A fitted model's guesses for possibly hypothetical materials (not calculations):

## C9H9NO2P [C2/m, no. 12]
ML-r²SCAN+SOC results
CB spin splitting: 0.0 meV

## ordered Na2LiAgTe1.75S0.25 [I4mm, no. 107]
ML-r²SCAN+SOC results
CB spin splitting: 0.0 meV

## Cs2UO2Se2 [C2/m, no. 12]
ML-r²SCAN+SOC results
CB spin splitting: 0.0 meV

## Cs2VOCl5 [I4mm]
ML-r²SCAN+SOC results
CB spin splitting: 0.0 meV

## K2TlInF8 [P2/m]
ML-r²SCAN+SOC results
CB spin splitting: 0.0 meV

## Ba2BeAs2 [Ibam, no. 72]
ML-r²SCAN+SOC results
CB spin splitting: 0.0 meV

## Rb8Cl3Br5 [P-1]
ML-r²SCAN+SOC results
CB spin splitting: 0.0 meV

## C15H11BrF3ScO2S [P21, no. 4]
ML-r²SCAN+SOC results
CB spin splitting: 0.0 meV

## La5H5NO4S [P212121]
ML-r²SCAN+SOC results
CB spin splitting: 0.3 meV

## Mn3ScO6 [P-1, no. 2]
ML-r²SCAN+SOC results
CB spin splitting: 0.0 meV

## C14H28N2O8 [P-1]
ML-r²SCAN+SOC results
CB spin splitting: 0.0 meV

## BiAlSe3 [Ama2, no. 40]
ML-r²SCAN+SOC results
CB spin splitting: 87.1 meV

## Ge10H7BrN4O7 [P-1, no. 2]
ML-r²SCAN+SOC results
CB spin splitting: 0.0 meV

## TiSeO4 [Pna21, no. 33]
ML-r²SCAN+SOC results
CB spin splitting: 0.7 meV

## Rb2Hf(BO3)2 [R-3m, no. 166]
ML-r²SCAN+SOC results
CB spin splitting: 0.0 meV

## K5La4Si4O16F [I-4]
ML-r²SCAN+SOC results
CB spin splitting: 1.2 meV

## Y2V2Zn3IO14 [P21]
ML-r²SCAN+SOC results
CB spin splitting: 0.1 meV

## Cs4Rb4Mg3ZnSi4 [P-3m1]
ML-r²SCAN+SOC results
CB spin splitting: 0.0 meV

## Cs2W5O16 [C2/c]
ML-r²SCAN+SOC results
CB spin splitting: 0.0 meV

## C16H22F4I2N2 [P-1, no. 2]
ML-r²SCAN+SOC results
CB spin splitting: 0.0 meV

## CaSn3F8 [Cmc21]
ML-r²SCAN+SOC results
CB spin splitting: 4.7 meV

## Ba4SrCdCl6F6 [Pm, no. 6]
ML-r²SCAN+SOC results
CB spin splitting: 0.0 meV

## O20H20Br4Cl2N4 [P-1, no. 2]
ML-r²SCAN+SOC results
CB spin splitting: 0.0 meV

## Ag5MgSbO6 [P-31c]
ML-r²SCAN+SOC results
CB spin splitting: 0.0 meV

## InGaWO6 [P42nm, no. 102]
ML-r²SCAN+SOC results
CB spin splitting: 0.1 meV

## Mg6Ga3Cu3Se8S4 [Cc, no. 9]
ML-r²SCAN+SOC results
CB spin splitting: 0.0 meV

## C4H6ClTlN2 [Pca21]
ML-r²SCAN+SOC results
CB spin splitting: 9.2 meV

## K3Au3As2 [R-3m, no. 166]
ML-r²SCAN+SOC results
CB spin splitting: 0.0 meV

## Nd3InGa6Mo3O24 [P-1, no. 2]
ML-r²SCAN+SOC results
CB spin splitting: 0.0 meV

## C7H7F2N [P21/c, no. 14]
ML-r²SCAN+SOC results
CB spin splitting: 0.0 meV

## Sc3AsSe6 [C2221]
ML-r²SCAN+SOC results
CB spin splitting: 0.8 meV

## N17H15BrO4 [P-1, no. 2]
ML-r²SCAN+SOC results
CB spin splitting: 0.0 meV